Estimates, from a fitted model

For each compound: ML-estimated band gap [electron volts]; ML-estimated formation enthalpy [eV per atom]; ML-estimated Debye characteristic temperature [K]; ML-estimated volume per atom [Å³ per atom]; ML-estimated melting point [K]
Sr3NiSb2O9: 3.53, -2.4, 408, 12.72, 2000
Al0.6In0.4Se: 1.92, -0.9, 196, 25.9, 1100
Cs10Ti2Sn3Br18Cl12: 2.19, -1.7, 123, 34.2, 730
Y4FeSb2S10: 1.00, -1.5, 287, 21.8, 1400
Ti2Cd2B2Se9: 1.27, -0.72, 205, 22.5, 1000
Sr2DyNbO6: 3.85, -3.4, 444, 14.10, 2700
MgCr0.94S0.06O4: 2.67, -2.2, 517, 12.46, 1300
RbTiAuSe3: 0.84, -1.0, 156, 25.9, 1100
monoclinic MgO6Sr2Te [P2_1/c]: 4.28, -2.7, 508, 12.42, 2200
K0.25Li0.75I: 5.78, -1.5, 165, 32.2, 760
Hg2ZnBaO4: 2.50, -1.4, 199, 16.87, 1200
Ti0.6Cr0.4Se5: 0.76, -0.47, 175, 25.4, 740
Fe2Mo3O12: 2.15, -1.9, 339, 15.69, 1300
Sc1.7Er0.3WO6: 4.00, -3.2, 497, 11.75, 2100
Cs4KSi3Se7: 2.75, -1.2, 138, 34.8, 930
Ca3Ga2Cl2O5: 4.73, -2.8, 401, 15.23, 1500